Predictions of a model fitted to DFT for known or invented materials (not simulated directly):

According to ML-r2SCAN+rVV10, LuMg(111) (Pm-3m) deposited on Ag(111) (Fm-3m) (remark: this method failed a lab check) has an interfacial work of separation of 2.35 J m-2.

At the ML-r2SCAN+rVV10 level, Fm-3m Rh(111) on Fm-3m Cs2TeCl6(100) (remark: this method failed a lab check) shows an interfacial work of separation of 0.35 J m-2.

At the ML-r2SCAN+rVV10 level, Hf(10-11) (P6_3/mmc) deposited on Ti5Si3(10-10) (P6_3/mcm) (remark: this method failed a lab check) shows an interfacial work of separation of 4.19 J m-2.

According to ML-r2SCAN+rVV10, F-43m YPtSb(110) on P-3m1 SnS2(0001) (remark: this method failed a lab check) has an interfacial work of separation of 0.99 J m-2.

At the ML-r2SCAN+rVV10 level, HfO2(100) (P4_2/nmc) deposited on NbAs(001) (I4_1md) (remark: this method failed a lab check) shows an interfacial work of separation of 2.55 J m-2.

According to ML-r2SCAN+rVV10, R-3 Te4O9(0001) on Pm-3m HfIr3(111) (remark: this method failed a lab check) has an interfacial work of separation of 1.98 J m-2.

At the ML-r2SCAN+rVV10 level, LaB6(111) (Pm-3m) deposited on Gd3BiO3(001) (C2/m) (remark: this method failed a lab check) shows an interfacial work of separation of 1.02 J m-2.

According to ML-r2SCAN+rVV10, NaTmS2(10-14) (R-3m) deposited on YNiSb(110) (F-43m) (remark: this method failed a lab check) has an interfacial work of separation of 0.90 J m-2.

At the ML-r2SCAN+rVV10 level, Fm-3m DyH2(110) on P63/mcm Y5Si3(10-10) (remark: this method failed a lab check) shows an interfacial work of separation of 1.82 J m-2.

According to ML-r2SCAN+rVV10, VH2(110) (Fm-3m) deposited on SrBi2Ta2O9(100) (Cmc2_1) (remark: this method failed a lab check) has an interfacial work of separation of 2.10 J m-2.

According to ML-r2SCAN+rVV10, Lu(10-10) (P6_3/mmc) deposited on Si3N4(10-10) (P31c) (remark: this method failed a lab check) has an interfacial work of separation of 3.95 J m-2.

At the ML-r2SCAN+rVV10 level, NbN(10-10) (P-6m2) deposited on InP(100) (F-43m) (remark: this method failed a lab check) shows an interfacial work of separation of 1.00 J m-2.

At the ML-r2SCAN+rVV10 level, CdSnAs2(110) (I-42d) deposited on LiC(011) (Immm) (remark: this method failed a lab check) shows an interfacial work of separation of 0.46 J m-2.

At the ML-r2SCAN+rVV10 level, LaPb3(110) (Pm-3m) deposited on Sc2Te3(001) (Fddd) (remark: this method failed a lab check) shows an interfacial work of separation of 0.90 J m-2.

At the ML-r2SCAN+rVV10 level, YAg(100) (Pm-3m) deposited on Cu2CdGeTe4(001) (I-42m) (remark: this method failed a lab check) shows an interfacial work of separation of 2.73 J m-2.

According to ML-r2SCAN+rVV10, Pd(110) (Fm-3m) deposited on TiGe2(111) (Fddd), fit 2 (remark: this method failed a lab check) has an interfacial work of separation of 3.98 J m-2.